Estimates, from a fitted model

For each compound: ML-estimated band gap [electron volts]; ML-estimated Hill shear modulus [GPa]
Sc0.97Lu0.03Cl3: 5.12 11.5
In2TeS (P-6m2, hexagonal): 0.99 18.7
Sc6Si3Ni6Bi2O24: 3.16 68
CsNa0.75Ag0.25F4: 2.11 8.7
FeBiSO2: 0.96 35.5
BaNiSnS4: 1.48 21.6
Ga4GeSe7 (Pc, monoclinic): 2.50 20.1
K3B6Cl0.9H0.1O10: 6.90 32.5
Pb0.6Sn0.4O2: 1.93 65
AsSiPt: 0.78 81
La2Co2S2O3: 1.49 45.7
Ag3SeI (Pm-3m, cubic): 0.77 11.9
ScTaO4: 5.13 87
Y0.02Gd1.98TeO6: 4.38 58
NaScEuH2O2 (I4/mmm, tetragonal): 1.61 41.1
Y2ZnTe4: 0.97 19.4